Note: every value here is a machine-learned estimate of the named method's result; none was calculated or measured. Some random noise has been added.

For Pt at an interstitial site at the interface that Ge(110) forms with TaSi2 (remark: an idealized interface), the segregation energy (energy change on moving the dopant from inside the semiconductor to its most stable interface site) expected from ML-predicted r2SCAN is -2.82 eV.
Note that the ML-predicted r2SCAN segregation energy for the Sc interstitial at the interface between amorphous Zn0.7Zr0.3O1.3 and Si(001) (remark: an idealized interface; a learned potential made the glass) is about -4.0 eV.
The ML-predicted r2SCAN result for the best-site segregation energy of the LaGe/Si(110) interface with a single N atom replacing Si (remark: an idealized interface) is -4.15 eV.
The ML-predicted r2SCAN number for the bulk-to-interface transfer energy (dopant energy at the best interface site minus that in the semiconductor) of the Co_i defect in the interfacial region of TiCu/Si(001) (remark: an idealized interface) is -2.9 eV.
ML-predicted r2SCAN predicts the dopant segregation energy for the vanadium interstitial at the junction of Cr3Si and SiGe(110) (remark: an idealized interface) to be about -3.2 eV.
Evaluating the minimum segregation energy (interface minus semiconductor interior, at the most favourable site) for the RhO2 (relaxed from COD 1538934)/SiGe(001) interface with substitutional As (remark: an idealized interface) with ML-predicted r2SCAN gives about -0.95 eV.
The minimum segregation energy (interface minus semiconductor interior, at the most favourable site) for one Se atom in place of a host Si atom at the interface that Si(001) forms with amorphous Al0.6Nd0.4O1.5 (remark: an idealized interface; a learned potential made the glass), according to ML-predicted r2SCAN, is -0.5 eV.
